| formula | space group | system | theory | remark | result |
|---|---|---|---|---|---|
| melt-quenched amorphous SiZrOx (Si:Zr = 70:30) | - | - | ML-DFT-r2SCAN | a learned potential made the glass | ε(0) 6.78 |
| Zr4Ti3Bi2Sb3 (zirconium titanium bismuth antimonide) | P-1 | - | ML-r²SCAN+rVV10 | without LO-TO splitting | highest Γ-point phonon frequency 261 cm-1 |
| ScBe16Al7P8N32 | P21/c | - | ML-DFT-r2SCAN | - | formation energy -1.27 eV/atom |
| amorphous As17Te83 | - | - | an ML model of a learned potential | - | dens. 5.72 g/cm3 |
| Cr (110) bonded to orthorhombic perovskite-type SrSnO3 (001) | - | - | ML-r²SCAN+rVV10 | this method failed a lab check | ideal work of separation (W_sep) 3.26 J/m2 |
| Fe on 4H-SiC(000-1) | - | - | ML-r²SCAN with HSE06 band edges | this method failed a lab check | barrier height ΦBn 1.25 eV |
| TaNi2Ge3 (tantalum nickel germanide) | P-3m1 | neutral Ta monovacancy, in the tantalum-rich limit | ML-DFT-r2SCAN | - | formation energy E_f 1.21 eV |
| CuZn2GaS4 (copper zinc gallium sulfide) | C2 | Ga monovacancy, growth conditions giving the lowest defect formation energy | ML-r²SCAN with HSE06 band edges | further charges may be stable | formation energy for EF in the middle of the band gap 1.69 eV |
| Mo2N in contact with 4H-SiC (0001) | - | - | ML-DFT-r2SCAN | - | interface energy E_int 1.08 J/m2 |
| amorphous SiO2/HfO2 with a mixed-oxide dipole layer (75% Pa, 25% Pb) | - | - | ML-DFT-r2SCAN | a learned potential made the glass; this method failed a lab check; the HfO2 is largely crystalline | threshold voltage shift ΔVth -0.320 V |
| LaAlSi2 (lanthanum aluminum silicide) | P21/m | V_Si migration, path: the easiest | ML-r²SCAN on a learned potential's paths | - | migration barrier 0.76 eV |
| Pt (111) bonded to ilmenite-type MgTiO3 (10−14) | - | - | ML-r²SCAN+rVV10 with HSE06 band edges | - | barrier height ΦBn 1.90 eV |
| Cs3Cr2Cl9 | P63/mmc | - | ML-r²SCAN+U+rVV10 | - | effective hole mass 9.0 m_e |
| La5Zn5AsP | Fm-3m | - | ML-PBEsol with spin–orbit coupling | - | electrical resistivity at 300 K 171 μΩ-cm |
| crystalline WZrN2 deposited on amorphous HfO2, with 7 interfacial O atoms per nm² | - | - | ML-DFT-r2SCAN | a learned potential made the glass | rigid work of separation 4.11 J/m2 |
| Cu3Au (111) contact to monolayer GaSe | - | - | ML-r²SCAN+rVV10 | - | unrelaxed W_sep 0.56 J/m2 |
| cesium zinc phosphate (CsZnPO4) | P21/c | - | ML-DFT-r2SCAN | - | elastic shear modulus 16.1 GPa |
| MgZnTe2 (magnesium zinc telluride) | Pmn21 | antisite Te on the Zn sublattice, growth conditions giving the lowest defect formation energy | ML-r²SCAN+rVV10 with HSE06 band edges | further charges may be stable | formation energy for EF in the middle of the band gap 1.57 eV |
| vanadium monosulfide (VS) | P-6m2 | (10-10) surface plane | ML-DFT-r2SCAN | - | surface energy γ 1.23 J/m2 |
| MgZnS2 (magnesium zinc sulfide) | Pmn21 | magnesium–zinc anti-site defect pair, charge: 0 | ML-r²SCAN+rVV10 | - | antisite pair formation energy (nearby sites) -0.05 eV |
| GdRuO4 (gadolinium ruthenium oxide) | P-1 | - | ML-DFT-r2SCAN | - | bulk modulus K 162 GPa |
| amorphous Ta41Al33Hf26 oxide | - | - | ML-r²SCAN+rVV10 | a learned potential made the glass | dens. 7.07 g/cm3 |
| MgGe3SbOs2S2 | R-3m | (0001) surface plane, from the bulk band edges | ML-DFT-HSE06 | - | VBM depth below vacuum 5.04 eV |
| TiVGe4 (titanium vanadium germanide) | P6222 | - | ML-DFT-r2SCAN | - | predicted band-gap energy 0.00 eV |